Estimated by a model fitted to DFT

Q: What does ML-HSE06 give for Pd_i diffusion in polar orthorhombic HfO2 (+2 charge state)?
A: The migration barrier is 2.34 eV.

Q: What does estimated HSE06 give for the Be_Si-Sn_Si complex in 3C-SiC (space group F-43m)?
A: The binding energy (positive if they attract) (Fermi level at the conduction band's bottom) is 0.04 eV.

Q: What does ML-HSE06 give for the Cu_Zr-Sc_Zr complex in monoclinic ZrO2 (remark: shallow levels aren't counted)?
A: The transition level below conduction band (-2/-3) is 3.01 eV.

Task: estimate the surrogate HSE06 result for the Sn_Al-Va_Al complex in corundum (Al2O3).
Answer: binding energy (positive if they attract) (Sn_Al(+1) + v_Al(0) → Sn_Al–v_Al(+1)) 0.79 eV

Task: estimate the ML-predicted HSE06 result for Hf on Mg's site next to S on O's site in MgO (space group Fm-3m).
Answer: binding energy (positive if they attract) (Hf_Mg(0) + S_O(0) → Hf_Mg–S_O(0)) 0.48 eV

Q: What does estimated HSE06 give for Ni_i diffusion in wurtzite ZnO (+1 charge state)?
A: The migration barrier is 0.42 eV.

Task: estimate the surrogate r2SCAN result for Va_O-mediated C_O diffusion in garnet Y3Al5O12 (-2 charge state).
Answer: migration barrier 3.58 eV

Task: estimate the surrogate r2SCAN result for Va_Ga-mediated Li_Ga diffusion in β-Ga2O3 (-5 charge state).
Answer: migration barrier 1.59 eV

Q: What does estimated HSE06 give for the Cd_Ga-Zn_Ga complex in hexagonal GaN?
A: The binding energy (positive if they attract) (Cd_Ga(0) + Zn_Ga(-1) → Cd_Ga–Zn_Ga(-1)) is 0.26 eV.

Q: What does ML-HSE06 give for N migration by the vacancy mechanism in AlAs (space group F-43m) (zinc-blende, on As's site, paired with a vacancy of As, charge +1)?
A: The migration barrier is 2.73 eV.

Q: What does estimated HSE06 give for the S_O-Sn_Ge complex in alpha-quartz GeO2 (space group P3121) (remark: shallow levels aren't counted)?
A: The transition level above valence band (+1/0) is 1.56 eV.

Q: What does estimated r2SCAN give for Hf_i diffusion in zinc-blende BAs (neutral)?
A: The migration barrier is 2.77 eV.

Q: What does surrogate HSE06 give for the As_N-Va_N complex in wurtzite AlN (remark: shallow levels aren't counted)?
A: The transition level below conduction band (+2/+1) is 4.51 eV.

Task: estimate the ML-estimated HSE06 result for the Al_Ge-Co_i complex in diamond-cubic Ge.
Answer: binding energy (positive if they attract) (Fermi level at mid-gap) 0.5 eV

Task: estimate the ML-estimated HSE06 result for the Ga_O-Ge_In complex in bixbyite In2O3 (space group Ia-3).
Answer: binding energy (positive if they attract) (Ga_O(0) + Ge_In(+1) → Ga_O–Ge_In(+1)) 1.15 eV

Q: What does ML-predicted HSE06 give for B on N's site next to Sc on B's site in h-BN (space group P63/mmc)?
A: The binding energy (positive if they attract) (B_N(-2) + Sc_B(0) → B_N–Sc_B(-2)) is 0.9 eV.